# Surrogate-model predictions (not simulated directly)

According to ML-r2SCAN, CaAlBO3F2 (P-62c) has a largest gap in the phonon spectrum of 239 cm^-1.
According to ML-r2SCAN, Sn3Rh5 (P63/mcm) has a largest gap in the phonon spectrum of 0 cm^-1.
According to ML-r²SCAN+U, VCrGa2O8 (Cmmm) has a largest gap in the phonon spectrum of 6 cm^-1.
At the ML-r²SCAN+rVV10 level, MgAgPS4 (Pna21) shows a largest gap in the phonon spectrum of 72 cm^-1.
According to ML-r2SCAN, Cs2Cd6O7 (C2/m) has a largest gap in the phonon spectrum of 31 cm^-1.
At the ML-r2SCAN level, Au2RhY (I4/mmm) shows a largest gap in the phonon spectrum of 4 cm^-1.
At the ML-r2SCAN level, RuTaGe (F-43m) shows a largest gap in the phonon spectrum of 4 cm^-1.
According to ML-r²SCAN+U, Mn4FeMgO10 (P-1) has a largest gap in the phonon spectrum of 0 cm^-1.
According to ML-r²SCAN+U, Fe5Sb3Mo2O18 (C2/m) has a largest gap in the phonon spectrum of 31 cm^-1.
At the ML-r2SCAN level, ZrCa3CSO9 (P21/c) shows a largest gap in the phonon spectrum of 350 cm^-1.
At the ML-r²SCAN+rVV10 level, RbAsSeS (P-1) shows a largest gap in the phonon spectrum of 77 cm^-1.
According to ML-r2SCAN, AlCuTeSe (I212121) has a largest gap in the phonon spectrum of 87 cm^-1.